Surrogate-model predictions

ML-predicted r²SCAN+rVV10 run on Ta5Si3(101) deposited on PrMg(111) finished: work of separation = 2.92 J/m²
ML-predicted r²SCAN+rVV10 run on Th(111) deposited on Fe4N(110) finished: work of separation = 3.47 J/m²
ML-predicted r²SCAN+rVV10 run on WN(10-10) deposited on AgInSe2(110) (remark: this method failed a lab check: work of separation) finished: work of separation = 0.42 J/m²
ML-predicted r²SCAN+rVV10 run on Hf2Ge(211) deposited on Ti2GaC(0001) finished: work of separation = 3.97 J/m²
ML-predicted r²SCAN+rVV10 run on Cu3Al(100) deposited on YGe(111) finished: work of separation = 2.2 J/m²
ML-predicted r²SCAN+rVV10 run on BaMg2Sb2(0001) deposited on Ta2O5(100) finished: work of separation = 0.77 J/m²
ML-predicted r²SCAN+rVV10 run on MgAu(111) deposited on AuZn(110) finished: work of separation = 2 J/m²
ML-predicted r²SCAN+rVV10 run on Pm-3m SrTl(110) on Cmcm CaTi2O4(001) finished: work of separation = 1.16 J/m²
ML-predicted r²SCAN+rVV10 run on MoN(11-20) deposited on CaPtF6(01-12) (remark: this method failed a lab check: work of separation) finished: work of separation = 2.35 J/m²
ML-predicted r²SCAN+rVV10 run on TaB2(10-11) deposited on Pd(100) finished: work of separation = 3.88 J/m²
ML-predicted r²SCAN+rVV10 run on TaNi2(001) deposited on RbN3(001) (remark: this method failed a lab check: work of separation) finished: work of separation = 1.16 J/m²
ML-predicted r²SCAN+rVV10 run on YNi2(110) deposited on Ba4As2O(001) (remark: this method failed a lab check: work of separation) finished: work of separation = 1.5 J/m²